Surrogate-model predictions

Task: estimate the surrogate HSE06 result for the (Li_{i} + Li_{i}) complex in HfO2 (space group Pca21).
Answer: pair binding energy (> 0 is attractive) for (Li_{i}–Li_{i})[2-] formed from Li_{i}[-] + Li_{i}[-] 0.38 eV

Q: What does surrogate HSE06 give for a vacancy of Zr next to interstitial Mn in HfZrO4 (space group Pc) (an ordered alloy) (remark: shallow levels aren't counted)?
A: The trap depth Ec − Et (-/2-) is 2.37 eV.

Task: estimate the surrogate HSE06 result for K on Ti's site next to Nb on Ti's site in anatase TiO2 (space group I41/amd).
Answer: pair binding energy (> 0 is attractive) for neutral pair from neutral constituents 2.65 eV

Task: estimate the surrogate HSE06 result for Bi on Si's site next to Pd on Si's site in diamond cubic Si (space group Fd-3m).
Answer: pair binding energy (> 0 is attractive) for neutral pair from neutral constituents 0.82 eV

Task: estimate the ML-predicted HSE06 result for the (Li_{Ga} + Y_{Ga}) complex in wurtzite GaN.
Answer: pair binding energy (> 0 is attractive) for (Li_{Ga}–Y_{Ga})[0] formed from Li_{Ga}[0] + Y_{Ga}[0] 0.35 eV

Q: What does ML-estimated HSE06 give for the (B_{Ge} + P_{Ge}) complex in zinc-blende Si0.5Ge0.5 (space group F-43m) (an ordered alloy)?
A: The pair binding energy (> 0 is attractive) for (B_{Ge}–P_{Ge})[0] formed from B_{Ge}[-] + P_{Ge}[+] is 0.2 eV.

Q: What does ML-estimated HSE06 give for the (Ta_{Al} + N_{i}) complex in B3 AlAs?
A: The pair binding energy (> 0 is attractive) for (Ta_{Al}–N_{i})[0] formed from Ta_{Al}[+] + N_{i}[-] is 1 eV.

Task: estimate the ML-predicted HSE06 result for Ru migration by the interstitial mechanism in WSe2 (space group P63/mmc) (bulk 2H, charge +2).
Answer: migration barrier 1.53 eV

Task: estimate the ML-predicted HSE06 result for the (Hf_{Al} + C_{i}) complex in corundum (Al2O3).
Answer: pair binding energy (> 0 is attractive) for (Hf_{Al}–C_{i})[+] formed from Hf_{Al}[+] + C_{i}[0] 0.91 eV

Q: What does ML-estimated HSE06 give for the (C_{Sb} + N_{i}) complex in cubic GaSb?
A: The pair binding energy (> 0 is attractive) for Fermi energy at mid-gap is 0.66 eV.

Q: What does estimated HSE06 give for Be on Zr's site next to interstitial Co in monoclinic ZrO2 (space group P21/c) (remark: shallow levels aren't counted)?
A: The trap level Et − Ev (-/2-) is 4.41 eV.

Task: estimate the ML-predicted r²SCAN result for Sn interstitial migration in O4SiZr (space group I41/amd) (zircon-type, neutral).
Answer: migration barrier 0.48 eV

Task: estimate the ML-predicted HSE06 result for the (Ag_{Ge} + In_{Ge}) complex in α-Ge.
Answer: pair binding energy (> 0 is attractive) for (Ag_{Ge}–In_{Ge})[0] formed from Ag_{Ge}[0] + In_{Ge}[-] + h⁺ 0.79 eV

Q: What does surrogate HSE06 give for the (Cu_{Be} + Cr_{i}) complex in bromellite (BeO) (remark: shallow levels aren't counted)?
A: The trap level Et − Ev (0/-) is 6.64 eV.

Q: What does ML-predicted HSE06 give for Re on Cu's site next to interstitial Li in Cu2O (space group Pn-3m)?
A: The pair binding energy (> 0 is attractive) for (Re_{Cu}–Li_{i})[2+] formed from Re_{Cu}[+] + Li_{i}[+] is -0.45 eV.

Task: estimate the ML-estimated HSE06 result for the (S_{O} + Co_{i}) complex in rutile GeO2 (space group P42/mnm).
Answer: pair binding energy (> 0 is attractive) for neutral pair from neutral constituents 0.17 eV

Q: What does surrogate HSE06 give for the (Cl_{P} + Ga_{i}) complex in 3C-GaP (remark: shallow levels aren't counted)?
A: The trap level Et − Ev (+/-) is 1.92 eV.

Task: estimate the ML-HSE06 result for the (Br_{O} + F_{O}) complex in bixbyite In2O3 (space group Ia-3).
Answer: pair binding energy (> 0 is attractive) for neutral pair from neutral constituents -0.21 eV

Task: estimate the ML-predicted HSE06 result for the (Ca_{Ga} + V_{Ga}) complex in zinc-blende AsGa.
Answer: pair binding energy (> 0 is attractive) for (Ca_{Ga}–V_{Ga})[0] formed from Ca_{Ga}[-] + V_{Ga}[0] + h⁺ 1.02 eV

Task: estimate the ML-r²SCAN result for Ta migration by the vacancy mechanism in SiC (space group P63mc) (4H, on C's site, paired with a vacancy of C, charge -2).
Answer: migration barrier 4.03 eV

Q: What does ML-predicted HSE06 give for Ge at the Zn position adjacent to B at the Zn position in zinc oxide (ZnO)?
A: The pair binding energy (> 0 is attractive) for (B_{Zn}–Ge_{Zn})[3+] formed from B_{Zn}[+] + Ge_{Zn}[2+] is -0.69 eV.

Task: estimate the surrogate HSE06 result for the (F_{O} + Mg_{Ce}) complex in ceria (CeO2) (space group Fm-3m).
Answer: pair binding energy (> 0 is attractive) for (F_{O}–Mg_{Ce})[+] formed from F_{O}[+] + Mg_{Ce}[0] 0.48 eV

Task: estimate the ML-HSE06 result for the (Zn_{Sn} + Cl_{i}) complex in romarchite (OSn) (remark: shallow levels aren't counted).
Answer: trap level Et − Ev (0/-) 0.35 eV

Task: estimate the ML-r²SCAN result for migration of the Se_{O}–V_{O} pair in O2Si (space group P3221) (α-quartz, +2 charge state).
Answer: migration barrier 3.75 eV